Neural-network predictions for materials that may not exist.

formula; space group; case; functional; remark; result
SrMg2N2(10-11) (P-3m1)/AlAs(100) (F-43m) heterojunction, lattice match 2; -; -; ML-r2SCAN+rVV10 with HSE06 band edges; -; valence-band offset (SrMg2N2 minus AlAs) -0.5 eV
Ac2TeSe2; I-42d; -; ML-DFT-HSE06; -; estimated bandgap energy 2.3 eV
Sr2YVO6; C2/m; (021) surface; ML-r2SCAN+U; -; ionization potential (IP) 5.4 eV
Ag2SiS3; Cmc2_1; Ag vacancy migration, ion charge: 1, path: the easiest; ML-r2SCAN on a learned potential's paths; -; migration barrier E_m 0.2 eV
RbLiZrTe3; P21/m; -; ML-r2SCAN+rVV10; -; effective mass of electrons 0.8 m_0
Pd2PuSe2; P-3m1; -; ML-DFT-r2SCAN; -; estimated bandgap energy 0.0 eV
crystalline Ta on amorphous HfSiO4; -; -; ML-DFT-r2SCAN; "a learned potential made the glass; this method failed a lab check"; metal gate effective work function 4.1 eV
ZnS0.9375Te0.0625/Si0.75Ge0.25 interface grown on Si0.28125Ge0.71875(001); -; -; ML-HSE06 + spin-orbit coupling; this method failed a lab check; conduction-band offset (Si0.75Ge0.25 minus ZnS0.9375Te0.0625) -0.4 eV